# Output of a DFT surrogate for known or invented materials (not first-principles results)

ML-r2SCAN gives Ac2Pd4In3 [R-3] an energy of formation of -0.78 eV/atom.
ML-r2SCAN gives Cu2Ag6Sn [C2/m] an energy of formation of 0.07 eV/atom.
ML-r2SCAN gives AgTiS2 [P6_3/mmc] an energy of formation of -1.04 eV/atom.
ML-r²SCAN+rVV10 gives Fr2MgAl2Pd2Cl14 [P2_1/c] an energy of formation of -1.71 eV/atom.